Surrogate-model predictions

cubic Sc2O3, pair made of a sulfur dopant on an oxygen site and a bromine dopant on an oxygen site / ML-estimated HSE (remark: shallow levels aren't counted) / transition level above valence band (+3/+1): 1.89 eV
alpha-Al2O3 (R-3c), Sr on Al's site next to interstitial Cu / ML-HSE (remark: shallow levels aren't counted) / transition level above valence band (+3/+2): 0.39 eV